Estimates, from a fitted model

# ML-estimated atomic volume [Å³/atom]; ML-estimated formation enthalpy [eV per atom]
NbPu2 is 21 -0.09
MgUBi<sub>2</sub>O<sub>7</sub> is 14.6 -2.36
Ni8O16UV2 is 10.7 -1.87
Na<sub>4</sub>ThW<sub>4</sub>S<sub>16</sub> is 25 -0.93
Li<sub>2</sub>UW<sub>2</sub>O<sub>10</sub> (P2<sub>1</sub>2<sub>1</sub>2<sub>1</sub>, #19) is 13.6 -2.55
Li7Nd8UBr18O8 is 23 -2.60
SrNa4U3O12 is 14.4 -3.01
Na2PuO3 is 13.7 -2.69
As2CdF12N12O6S16.92U1.08 is 18.7 -0.77
Rb4U2MnH8O13 is 13.9 -2.01
Cu<sub>2</sub>Se<sub>4</sub>Tl<sub>2</sub>U is 24 -0.72
ThZn<sub>9</sub>H<sub>2</sub>W<sub>3</sub>N<sub>14</sub> is 12.7 -0.45
K<sub>3</sub>PuCoSiO<sub>7</sub> is 15.5 -2.55
R-3c Sr3US6Cd is 25 -1.96
LaAm<sub>4</sub>Se<sub>5</sub> is 26 -2.09
USb<sub>0.9</sub>P<sub>0.1</sub>As (P4/nmm, #129) is 24 -0.80
K2UH6C1.85Y0.15SO13 is 12.5 -1.76
NbNiPu<sub>2</sub> (Pnma, #62) is 20 -0.18
Cs4K3Np3Co2F27 is 17.4 -3.26
PuGeRh (P6<sub>3</sub>/mmc, #194) is 18.7 -0.86
Ba<sub>3</sub>U<sub>2</sub>P<sub>4</sub>Se<sub>19</sub> is 29 -0.95
UMn<sub>4</sub>Si<sub>8</sub> is 13.6 -0.38
Th<sub>2</sub>FeP<sub>3</sub> is 20 -1.34
Pa(SCl)<sub>2</sub> (C2/m, #12) is 25 -1.72
Ge2RuU4Cl6O4 is 20 -2.34
Pu<sub>2</sub>Al<sub>4</sub>Ti<sub>3</sub> is 18.9 -0.41